# Properties predicted by machine learning for materials that may not exist (not calculations)

[ML-r2SCAN] CaY2HfTe6 in C2/c: estimated band gap = 1.0 eV
[ML-r2SCAN+rVV10 with HSE06 band edges] tungsten (110)/zircon-type yttrium phosphate (100): n-type barrier height = 3.4 eV
[ML-r2SCAN] Sc₆ZnCu₂Si₄Ni₅ in C2/m: bare plasma frequency ω_pl = 2.7 eV
[ML-r2SCAN] Mn2PuS4 in C2/m: shear modulus G = 28 GPa
[ML-r2SCAN] (0001)-oriented YbMg₂Nb₆O₁₁ surface in P3̄m1: specific surface energy = 1.4 J m-2
[ML-DD-r2SCANH with spin-orbit coupling] Na₂ZrSe₃ in C2/m: estimated band gap = 2.4 eV
[ML-r2SCAN] non-crystalline Si₀.₈₂B₀.₁₃Al₀.₀₅ON₀.₆₁ (remark: a learned potential made the glass): low-frequency dielectric constant = 5.4
[ML-HSE06] GeS2 in I-42d, Sb on Ge's site (remark: further charges may be stable): transition level ε(+1/0) measured from the VBM = 1.8 eV
[ML-r2SCAN] CuMgV₄O₁₂ in C2/c: electron effective mass = 12 m_e
[ML-r2SCAN] La₃Cu₄ in Fm3̄m: formation enthalpy = -0.1 eV per atom
[ML-r2SCAN+rVV10] Rb7Na3CdP4 in C2/m: electron effective mass = 0.24 m_e
[ML-r2SCAN with HSE06's shift] non-crystalline In₈Ag₆Ge₃₃Te₅₃ (at.%) (remark: a learned potential made the glass; this method failed a lab check): estimated Tauc optical gap = 0.4 eV
[ML-r2SCAN] NbNi₂Ru in P4/mmm: bare plasma frequency ω_pl = 4.2 eV
[ML-r2SCAN with HSE06 band edges] interface between Pd₃Sn and β-Ga₂O₃ (100) (remark: this method failed a lab check): n-type barrier height = 0.6 eV
[ML-r2SCAN+rVV10 with HSE06 band edges] BaCuScTe₂Se in Cmcm, Ni substitutional on Cu (Ni_Cu), at the chemical potential limit most favorable to the defect (remark: further charges may be stable): defect formation energy with E_F halfway between the VBM and CBM = 0.5 eV
[ML-r2SCAN with HSE06 band edges] Aurivillius-phase strontium bismuth niobate in Cmc2₁, F substitutional on O (F_O), at the chemical potential limit most favorable to the defect (remark: further charges may be stable): defect formation energy with E_F halfway between the VBM and CBM = -0.7 eV